Formula & Symmetry & Method & Real relative permittivity (n² − k²) at 633 nm \\
\hline
In$_{2}$GaAu & P4/mmm & ML-r²SCAN+rVV10 & -37.3 \\